Estimates for ideal, clean interfaces

| Crystal | Theory | Work of separation [J m⁻²] |
|---|---|---|
| Pnma SrSnO3(010) on Fd-3m Co3O4(100) | ML-r²SCAN+rVV10 | 2.41 |